a-Ta0.6Ba0.4O1.9/4H-SiC interface
functional: ML-r2SCAN with hybrid band edges
remark: a learned potential made the glass; this method failed a lab check
electron barrier: 0.43 eV

amorphous Hf2Ga2O7 on monolayer WSe2
functional: ML-r2SCAN with hybrid band edges
remark: a learned potential made the glass; this method failed a lab check
electron barrier: 0.69 eV

a-Si0.9Ba0.1O1.16N0.5/4H-SiC interface
functional: ML-r2SCAN with hybrid band edges
remark: a learned potential made the glass; this method failed a lab check
electron barrier: 2.29 eV

a-Ge0.7Hf0.3O2/MoS2 monolayer interface
functional: ML-r2SCAN with hybrid band edges
remark: a learned potential made the glass; this method failed a lab check
electron barrier: 1.13 eV

a-CaGeO3/GaN interface
functional: ML-r2SCAN with hybrid band edges
remark: a learned potential made the glass; this method failed a lab check
electron barrier: 1.27 eV

a-Y0.6Zr0.4O1.46N0.16/InAs interface
functional: ML-r2SCAN with hybrid band edges
remark: a learned potential made the glass; this method failed a lab check
electron barrier: 2.97 eV

a-Al0.9Sn0.1O1.55/InAs interface
functional: ML-r2SCAN with hybrid band edges
remark: a learned potential made the glass; this method failed a lab check
electron barrier: 2.68 eV

a-Si0.8B0.2O1.63N0.18/Si interface
functional: ML-r2SCAN with hybrid band edges
remark: a learned potential made the glass; this method failed a lab check
electron barrier: 3.11 eV